Estimated by a model fitted to DFT

θ-aluminum oxide, Mg$_{Al}$–C$_{O}$ center
functional: ML-HSE
binding energy (positive if they attract) (C_O(+4) + Mg_Al(-1) → C_O–Mg_Al(+3)): 2.92 eV

4H-SiC (space group P63mc), Re on Si's site next to interstitial O
functional: ML-predicted HSE
binding energy (positive if they attract) (Re_Si(+2) + O_i(0) → Re_Si–O_i(+2)): 0.72 eV

monoclinic hafnia, N$_{i}$–Ca$_{Hf}$ center
functional: ML-HSE
binding energy (positive if they attract) (Ca_Hf(-2) + N_i(+2) → Ca_Hf–N_i(0)): 1.7 eV

α-quartz SiO2 (space group P3221), C on Si's site next to Cd on Si's site
functional: surrogate HSE
binding energy (positive if they attract) (C_Si(0) + Cd_Si(0) → C_Si–Cd_Si(0)): 1.51 eV